Q: What does ML-r2SCAN give for Au₂BaSiS₄ [P422]?
A: The electronic permittivity by r2SCAN is 5.91.

Task: estimate the ML-r2SCAN result for ZnRaOTe [P6₃mc].
Answer: electronic permittivity by r2SCAN 5.55

Task: estimate the ML-r2SCAN result for Al3RuO6 [R32].
Answer: electronic permittivity by r2SCAN 4.97

Task: estimate the ML-HSE06 result for Be2F3 [R-3].
Answer: electronic permittivity 1.87

Q: What does ML-HSE06 give for Ag₂SnGeSeS₃ [Cm]?
A: The electronic permittivity is 7.57.

Task: estimate the ML-r2SCAN result for KSb₃O₅ [P2₁/c].
Answer: electronic permittivity 4.00

Task: estimate the ML-HSE06 result for LiIrSe2 [P1].
Answer: electronic permittivity 10.6

Q: What does ML-r2SCAN+U and HSE06 give for IrVY₄O₁₀ [P1̄]?
A: The electronic permittivity is 5.07.

Task: estimate the ML-r2SCAN result for Al₄Y₂Ba₆O₁₅ [P2/c].
Answer: electronic permittivity by r2SCAN 3.53

Task: estimate the ML-r2SCAN result for alpha-Ca₂SiO₄ [P3̄m1].
Answer: electronic permittivity 2.86

Task: estimate the ML-HSE06 result for HgIn₆K₂GeTe₄S₇ [I4̄2m].
Answer: electronic permittivity 6.35

Task: estimate the ML-HSE06 result for MgPb₂S₃ [P4/mmm].
Answer: electronic permittivity 10.4